compound; functional; remark; energy of formation ΔE_f [eV/atom]
a-Si₇₀H₃₀ (ρ = 1.706 g/cm³); ML-r2SCAN+rVV10; a learned potential made the glass; 0.2
a-Ge₂₈Sn₈Se₃₆Te₂₈; ML-r2SCAN+rVV10; a learned potential made the glass; -0.1
a-Zn₉₃H₇ (ρ = 2.312 g/cm³); ML-r2SCAN+rVV10; a learned potential made the glass; 0.1
amorphous Al56Si26Ca18 oxide; ML-r2SCAN+rVV10; a learned potential made the glass; -3.2